Surrogate-model predictions

A complex of O at a C site and Zn replacing a C atom in C (space group Fd-3m) was studied in ML-predicted HSE06, where its binding energy at E_F = the conduction band's bottom equals 2.56 eV.
A vacancy left by a missing Mg atom with the Sr_Mg substitutional defect as its nearest neighbour in MgO (space group Fm-3m) was studied in surrogate HSE06, where its binding energy with pair and constituents neutral equals 1.22 eV.
Within estimated HSE06, Sn in place of one Ga atom beside Li substituting for Ga in wurtzite GaN (space group P63mc) is found to have a complex binding energy for total charge +1 of 0.26 eV.
Within ML-predicted HSE, substitutional gallium on the carbon site next to substitutional vanadium on the silicon site in 4H-silicon carbide is found to have a binding energy for Ga(C)⁰ + vanadium(Si)⁺¹ → (Ga(C)–vanadium(Si))⁺¹ (positive = bound) of 1.1 eV.
Si on O's site next to a vacancy of Hf in monoclinic HfO2 was studied in ML-HSE06, where its pair binding energy for a Fermi level at the conduction band's bottom equals -0.2 eV.
Within surrogate HSE06, the Al_Zr-W_Zr complex in monoclinic ZrO2 is found to have a binding energy (positive if they attract) (Fermi level at the conduction band's bottom) of -0.07 eV.
One N atom in place of a host O atom with Mg on the Si sublattice as its nearest neighbour in zircon-type HfSiO4 was studied in ML-estimated HSE06, where its pair binding energy (Mg_Si(-2) + N_O(0) → Mg_Si–N_O(-2)) equals 0.11 eV.
A Pt_Si substitution next to interstitial Si in diamond cubic Si (space group Fd-3m) was studied in surrogate HSE06, where its binding energy associated with Pt_Si(0) + Si_i(+1) → Pt_Si–Si_i(+1) equals 2.32 eV.
Ag substituting for Al next to substitutional C on the O sublattice in α-Al2O3 (space group R-3c) was studied in surrogate HSE06, where its pair binding energy at total charge +3 equals 4.39 eV.
Within estimated HSE06, La at a Ga site paired with a Te_O substitution in β-Ga2O3 is found to have a binding energy for La_Ga(+1) + Te_O(+4) → La_Ga–Te_O(+5) of 0.6 eV.
Within ML-predicted HSE06, the V_O-Na_i complex in quartz (SiO2) (space group P3221) is found to have a E_B (neutral) of 1.35 eV.
The Ge_Be-Na_i complex in wurtzite BeO was studied in ML-estimated HSE06, where its reaction energy gain for Ge_Be(-2) + Na_i(+1) → Ge_Be–Na_i(-1) equals 2.51 eV.
Within ML-estimated HSE06, the F_N-Sr_B pair in c-BN is found to have a stabilization energy of the pair in F_N(+1) + Sr_B(-1) → F_N–Sr_B(0) of 3.24 eV.
N on O's site next to Sc on Si's site in zircon, ZrSiO4 was studied in surrogate HSE06, where its binding energy (attraction positive) for N_O(+1) + Sc_Si(-1) → N_O–Sc_Si(0) equals 0.91 eV.
The S_As-Cu_i complex in zinc-blende GaAs was studied in surrogate HSE06, where its binding energy of the complex formed via S_As(+1) + Cu_i(+1) → S_As–Cu_i(+2) equals -0.3 eV.
Within ML-estimated HSE06, N on Ge's site next to interstitial F in diamond-cubic Ge (space group Fd-3m) is found to have a neutral binding energy of 1.43 eV.